Estimated by a model fitted to DFT

Task: estimate the ML-estimated r2SCAN+rVV10 result for P42/mnm V8N(110)/F-43m ZnTe(110) (remark: this method failed a lab check: work of separation).
Answer: work of interfacial separation 2.11 J/m^2

Task: estimate the ML-estimated r2SCAN+rVV10 result for Cmcm Zr3AlN(021) on P63/mmc Ti(10-11).
Answer: work of interfacial separation 4.04 J/m^2

Task: estimate the ML-estimated r2SCAN+rVV10 result for Cu(001) on YTaO4(−111) (M′-fergusonite structure) (remark: this method failed a lab check: a work of adhesion's change between two substrates).
Answer: work of separation (WoS) 0.88 J/m^2

Q: What does ML-estimated r2SCAN+rVV10 give for I4/mmm WSi2(001)/Cmcm NaAlF4(010) (remark: this method failed a lab check: work of separation)?
A: The work of interfacial separation is 0.23 J/m^2.

Q: What does ML-estimated r2SCAN+rVV10 give for P42/mnm TaO2(100)/Cmcm Zr3AlN(001)?
A: The work of interfacial separation is 1.94 J/m^2.

Task: estimate the ML-estimated r2SCAN+rVV10 result for Pnma TiSi(210)/P212121 ZnO2H2(101) (remark: this method failed a lab check: work of separation).
Answer: work of interfacial separation 1.15 J/m^2

Q: What does ML-estimated r2SCAN+rVV10 give for Pmmn CuTe(001)/R-3m KLaTe2(0001) (remark: this method failed a lab check: work of separation)?
A: The work of interfacial separation is 0.25 J/m^2.

Q: What does ML-estimated r2SCAN+rVV10 give for P42/mnm CoGa3(100)/P42/mnm TiO2(100) (remark: this method failed a lab check: work of separation)?
A: The work of interfacial separation is 0.99 J/m^2.

Task: estimate the ML-estimated r2SCAN+rVV10 result for R-3m Y2C(0001)/I-42d CaGeN2(101) (remark: this method failed a lab check: work of separation).
Answer: work of interfacial separation 2.11 J/m^2

Q: What does ML-estimated r2SCAN+rVV10 give for Pm-3m CoGa(110) on P4mm BaTiO3(110) (remark: this method failed a lab check: work of separation)?
A: The work of interfacial separation is 1.05 J/m^2.

Q: What does ML-estimated r2SCAN+rVV10 give for Immm V3B4(001)/P63/mmc Co(0001)?
A: The work of interfacial separation is 4.9 J/m^2.

Q: What does ML-estimated r2SCAN+rVV10 give for Im-3m W(110)/P42/mnm CoGa3(111)?
A: The work of interfacial separation is 3.6 J/m^2.

Q: What does ML-estimated r2SCAN+rVV10 give for P63/mmc InGaO3(10-12)/P-3m1 Pr2O3(0001)?
A: The work of interfacial separation is 1.62 J/m^2.

Task: estimate the ML-estimated r2SCAN+rVV10 result for Pm-3m SmRh(111)/I4/mmm Ba3In2O6(001) (remark: this method failed a lab check: work of separation).
Answer: work of interfacial separation 1.95 J/m^2

Task: estimate the ML-estimated r2SCAN+rVV10 result for I4/mcm Hf2Si(211)/Fm-3m RbCl(110) (remark: this method failed a lab check: work of separation).
Answer: work of interfacial separation 0.6 J/m^2

Q: What does ML-estimated r2SCAN+rVV10 give for Pm-3m MgAg(110) on P-3m1 Ta2C(10-10)?
A: The work of interfacial separation is 3.04 J/m^2.

Q: What does ML-estimated r2SCAN+rVV10 give for Pm-3m TiTc(110) on P63/mmc Sr(10-11)?
A: The work of interfacial separation is 1.81 J/m^2.

Q: What does ML-estimated r2SCAN+rVV10 give for Pm-3m LaCd(111) on Pm-3m VIr3(110)?
A: The work of interfacial separation is 3.77 J/m^2.

Task: estimate the ML-estimated r2SCAN+rVV10 result for Fm-3m ThSe(100)/Fm-3m AcH2(111).
Answer: work of interfacial separation 1 J/m^2

Task: estimate the ML-estimated r2SCAN+rVV10 result for Pm-3m YMg(100)/Im-3m Na(100).
Answer: work of interfacial separation 0.85 J/m^2

Task: estimate the ML-estimated r2SCAN+rVV10 result for Im-3m Ta(110)/P-1 Mg2V2O7(001) (remark: this method failed a lab check: work of separation).
Answer: work of interfacial separation 2.36 J/m^2

Q: What does ML-estimated r2SCAN+rVV10 give for P6/mmm ThIr5(11-21)/I4/mmm Ba2ZnN2(101) (remark: this method failed a lab check: work of separation)?
A: The work of interfacial separation is 2.06 J/m^2.

Task: estimate the ML-estimated r2SCAN+rVV10 result for Fd-3m TiW(111) [bcc (111)] on Pnma Ni3B(010).
Answer: work of interfacial separation 5.61 J/m^2

Q: What does ML-estimated r2SCAN+rVV10 give for I4/mcm BaTe2(112)/Pmc21 ScAlN2(110) [wurtzite (10-10)]?
A: The work of interfacial separation is 1.11 J/m^2.

Task: estimate the ML-estimated r2SCAN+rVV10 result for P63/mmc Re(0001)/Pbam Y4C5(110).
Answer: work of interfacial separation 3.25 J/m^2

Task: estimate the ML-estimated r2SCAN+rVV10 result for Pm-3m TmAu(110) on Fm-3m PrH2(111).
Answer: work of interfacial separation 1.53 J/m^2

Task: estimate the ML-estimated r2SCAN+rVV10 result for R-3m AgScO2(01-12)/4H SiC(10-10).
Answer: work of interfacial separation 2.32 J/m^2

Task: estimate the ML-estimated r2SCAN+rVV10 result for a film of Pd(001) on NiSi2(110) (fluorite type) (remark: this method has passed no lab check, and failed one on pairs that react).
Answer: work of separation (WoS) 4.12 J/m^2

Q: What does ML-estimated r2SCAN+rVV10 give for R-3m Bi(0001)/Pm-3n Nb3Sn(100)?
A: The work of interfacial separation is 1.78 J/m^2.

Task: estimate the ML-estimated r2SCAN+rVV10 result for P4/mmm TiAl(110)/Pnma CsPbBr3(010) (remark: this method failed a lab check: work of separation).
Answer: work of interfacial separation 0.98 J/m^2

Q: What does ML-estimated r2SCAN+rVV10 give for P4/mmm FePt(101)/I4/mcm Co2B(110)?
A: The work of interfacial separation is 3.7 J/m^2.

Task: estimate the ML-estimated r2SCAN+rVV10 result for Fm-3m LaMg3(110) on P21/c Pd7Se2(10-1).
Answer: work of interfacial separation 3.25 J/m^2